# Predictions of a model fitted to DFT for possibly hypothetical materials

Crystal; Space group; Functional; Cohesive energy per atom [eV per atom]
Nb₂W₁₀Se₆S; C2/m, No. 12; ML-r2SCAN+rVV10; 6.46
intermetallic VNbNiRu; Pc, No. 7; ML-r2SCAN; 5.72
lanthanum manganese indium oxide (LaMn₂InO); P4/mmm, No. 123; ML-r2SCAN; 4.31
Sr₂Os(PO₄)₂; C2/m, No. 12; ML-r2SCAN; 5.72
C₆H₆S₅; P2₁/c, No. 14; ML-r2SCAN+rVV10; 4.37
intermetallic CaLaZn₁₀; Pmmm, No. 47; ML-r2SCAN; 2.00
zinc silver germanide (Zn₉Ag₁₇Ge); R3m, No. 160; ML-r2SCAN; 2.42
Sr3(BO3)P; Pc; ML-r2SCAN+rVV10; 5.65
strontium yttrium protactinium nitride (Sr₂YPaN₄); P2/m, No. 10; ML-r2SCAN; 5.74
NaP4N7; Pnma; ML-r2SCAN; 4.58
intermetallic BaCa₅; P4/mmm, No. 123; ML-r2SCAN; 2.03
silver vanadium tin sulfide (AgVSnS₄); Imma, No. 74; ML-r2SCAN; 3.91